Surrogate-model predictions for materials that may not exist (not simulated directly).

1. a-Y0.8Mg0.2O1.4/single-layer WSe2 gate stack: ML-r2SCAN with hybrid band edges (remark: a learned potential made the glass; this method failed a lab check) electron barrier 2.71 eV
2. amorphous Si0.7B0.3O1.13N0.48 on GaN: ML-r2SCAN with hybrid band edges (remark: a learned potential made the glass; this method failed a lab check) electron barrier 3.79 eV
3. a-Ge0.9B0.1O0.43N1.01/4H-SiC gate stack: ML-r2SCAN with hybrid band edges (remark: a learned potential made the glass; this method failed a lab check) electron barrier -0.13 eV
4. a-La0.8Sc0.2O1.5/GaN gate stack: ML-r2SCAN with hybrid band edges (remark: a learned potential made the glass; this method failed a lab check) electron barrier 1.74 eV
5. a-Al0.6Lu0.4O1.5/4H-SiC gate stack: ML-r2SCAN with hybrid band edges (remark: a learned potential made the glass; this method failed a lab check) electron barrier 0.74 eV
6. a-Zr0.7Ti0.3O2/single-layer WS2 gate stack: ML-r2SCAN with hybrid band edges (remark: a learned potential made the glass; this method failed a lab check) electron barrier 0.87 eV
7. a-Tm0.8Y0.2O1.5/4H-SiC gate stack: ML-r2SCAN with hybrid band edges (remark: a learned potential made the glass; this method failed a lab check; 4f levels left out) electron barrier -0.06 eV
8. a-Hf0.6P0.4O2.2/4H-SiC gate stack: ML-r2SCAN with hybrid band edges (remark: a learned potential made the glass; this method failed a lab check) electron barrier 2.17 eV
9. amorphous In0.6B0.4O1.5 on SiGe: ML-r2SCAN with hybrid band edges (remark: a learned potential made the glass; this method failed a lab check) electron barrier -0.25 eV
10. a-Ti0.7Ta0.3O2.15/single-layer WSe2 gate stack: ML-r2SCAN with hybrid band edges (remark: a learned potential made the glass; this method failed a lab check) electron barrier -0.19 eV
11. a-Sc2O3/AlGaAs2 gate stack: ML-r2SCAN with hybrid band edges (remark: a learned potential made the glass; this method failed a lab check) electron barrier 1.23 eV
12. a-Y2O3/3C-SiC gate stack: ML-r2SCAN with hybrid band edges (remark: a learned potential made the glass; this method failed a lab check) electron barrier 2.61 eV